Estimates for ideal, clean interfaces

compound & theory & work of separation [J/m²] \\
\hline
CsCl-type NdHg(100)/hexagonal Co(0001) junction & surrogate r²SCAN+rVV10 & 3.3 \\
orthorhombic W$_2$C(010)/cubic CoGa(111) junction & surrogate r²SCAN+rVV10 & 5.3 \\